Estimates, from a fitted model

# ML-estimated band gap [electronvolts]; ML-estimated Young's modulus E [GPa]
InP0.97As0.03 [F-43m] | 1.3 85
PrP2BrO4 [P4/mmm] | 3.4 72
CsZr1.63W0.37O6 | 3.8 123
SnSiS3 | 2.6 35.3
Tl2WSe4 | 1.4 20.8
ZnPtS3 | 1.4 87
K6Nb1.6Ta2.4S25 | 2.0 27.7
Y13HoAl3SbS27 | 2.5 81